Formula  Symmetry  System  Theory  Surface energy γ [J/m2]
orthorhombic AgPdZr₄(021) surface  No. 65  -  ML-r²SCAN  1.8
trigonal N₁₆Ta₈Zr₇(01-12) surface  No. 164  -  ML-r²SCAN  2.0
tetragonal B₂FeTa₂(301) surface  No. 127  -  ML-r²SCAN  3.5
Ag4BeSi2S7  Cc  (20-3) surface  ML-r²SCAN  0.4
tetragonal PdS(201) surface  No. 131  -  ML-r²SCAN  0.9
orthorhombic BBr(131) surface  No. 65  -  ML-r²SCAN  0.0
SrCu2Sb2  P4/nmm  (101) surface  ML-r²SCAN+rVV10  0.8
Cu3Ge  Pna21  (210) surface  ML-r²SCAN  1.1
trigonal K₂Li₄Na₃O₁₂P₃(10-11) surface  No. 164  -  ML-r²SCAN  0.6
RuSn2  C2/m  (010) surface  ML-r²SCAN  1.0
tetragonal Cd₄P₃Rb(104) surface  No. 123  -  ML-r²SCAN+rVV10  0.5
Zr3Se2S4  P3m1  (0001) surface  ML-r²SCAN+D4  0.1
tetragonal MgMo₄Rh₅(101) surface  No. 123  -  ML-r²SCAN+rVV10  2.9
hexagonal LiN₂(11-20) surface  No. 194  -  ML-r²SCAN+rVV10  0.6
hexagonal Co₂Ga₅(11-22) surface  No. 194  -  ML-r²SCAN  1.2
hexagonal InNdRh(11-21) surface  No. 189  -  ML-r²SCAN  1.1